Learned estimates of DFT results for real and hypothetical materials:

Q: What does ML-r2SCAN+rVV10 give for glassy Hf₀.₄₉Ti₀.₁₈Zn₀.₁₇Na₀.₁₆O₁.₅₉ (remark: a learned potential made the glass)?
A: The formation energy is -3.23 eV per atom.

Task: estimate the ML-r2SCAN+rVV10 result for monolayer SnSe2 on In(001).
Answer: unrelaxed W_sep 1.26 J m⁻²

Task: estimate the ML-HSE06 result for CaZn₂P₂ (P3̄m1).
Answer: high-frequency relative permittivity 9.2

Q: What does ML-r2SCAN+U give for Ba₂P₂O₇ (C2/c)?
A: The formation energy is -3.09 eV per atom.

Q: What does ML-r2SCAN give for Sc₃Au₄Zn₂ (Amm2)?
A: The Drude plasma frequency is 3.95 eV.

Task: estimate the ML-r2SCAN+rVV10 with HSE06 band edges result for P6₃/mmc chromium aluminum carbide (0001)/F4̄3m zinc selenide (110) (remark: this method failed a lab check).
Answer: n-type SBH 0.27 eV

Q: What does an ML model of the study of a defect (r2SCAN+rVV10, against HSE06's band edges) give for the point defect Hᵢ in CuHg₂AlTe₄ (I4̄) (remark: further charges may be stable)?
A: The mid-gap defect formation energy in the most favourable chemical-potential limit is 1.71 eV.

Task: estimate the ML-r2SCAN result for In₂TeSe₄ (I4/m) (temperature: 300).
Answer: lattice contribution to the thermal conductivity at room temperature (directional average, single isotope per element, r2SCAN + BTE) 3.00 W m-1 K-1